# Values estimated by a neural network for materials that may not exist

When CuMo6La8 [P1] is calculated with ML-r2SCAN meta-GGA, the unscreened plasma frequency is 1.64 eV. We ran ML-r2SCAN meta-GGA on sodium ditellurite [C2/c] and found that its effective mass of electrons is 1.40 m0. When BaSmCo2O5 [P4/mmm] is calculated with ML-r2SCAN+U (remark: 4f levels left out), the estimated energy gap is 0.00 eV. We ran ML-r2SCAN+rVV10 with HSE06 band edges on the zirconium silicon sulfide/molybdenum disulfide monolayer junction (remark: this method failed a lab check) and found that its φ_Bn is 0.74 eV. We ran ML-r2SCAN meta-GGA on La3Nb2Co4NiAu3 [Pbcm] and found that its compression modulus is 104 GPa. When RbCuF5 [P4/mmm] is calculated with ML-r2SCAN meta-GGA, the hole effective mass m_p* is 0.60 m0. When non-crystalline Ga24As37Te39 is calculated with ML-r2SCAN+rVV10 (remark: a learned potential made the glass), the E_form is -0.12 eV/atom. We ran ML-r2SCAN+rVV10 with HSE06 band edges on a F substitutional on Se (F(Se)) in Ge4Se9 [Pca21] (remark: further charges may be stable) and found that its (1+/0) charge transition level above the VBM is 1.04 eV. We ran ML-r2SCAN meta-GGA on V2C [P-3m1] (remark: without LO-TO splitting) and found that its top zone-centre optical mode is 705 cm⁻¹. When S vacancy (V(S)) diffusion in SrBiAlS4 [P21/m] (ion charge: -2, path: the easiest) is calculated with ML-r2SCAN+rVV10 on a learned potential's paths, the diffusion energy barrier is 0.67 eV. We ran ML-r2SCAN+rVV10 on cubic pyrochlore calcium pyrotantalate (110) on palmierite-type barium orthovanadate (01-15), fit 3 (remark: this method failed a lab check) and found that its work of separation is 1.05 J/m². We ran ML-r2SCAN with HSE06 band edges on a Si substitutional on Cd (Si(Cd)) in cadmium metavanadate [C2/m] (at the allowed chemical potentials that minimize its formation energy) (remark: further charges may be stable) and found that its formation energy with the Fermi level at midgap is 0.57 eV.